Estimates from a network trained on simulations for known or invented materials

Compound & Symmetry & Functional & Adsorption energy of H2O by r2SCAN [eV] \\
\hline
TcRu$_{3}$ (0001) surface & P6$_{3}$/mmc, No. 194 & ML-r²SCAN & -0.64 \\